Properties predicted by machine learning for possibly hypothetical materials (not first-principles results).

We ran ML-DFT (r2SCAN) on the (0001) face of PbZn4O5 [P3m1] and found that its ionization potential (IP) is 4.41 eV.